ML estimates for materials that may not exist (not calculations).

With ML-r²SCAN, we obtain for the Ti-Ni-In compound Ti₁₂NiIn₃ in #123 a Fermi-level spin polarization of 21 %.
Calculations on the barium rhenium oxide BaRe₂O₆ in #55 with ML-r²SCAN yield a Fermi-level spin polarization of 6 %.